According to ML-r2SCAN, a (112̄0) slab of KScO₂ in No. 166 (from the bulk band edges) has an ionization energy of 3.97 eV.

At the ML-r2SCAN+rVV10 level, a (100) slab of Cs₃TlAs₂ in No. 72 (from the bulk band edges) shows an ionization energy of 1.94 eV.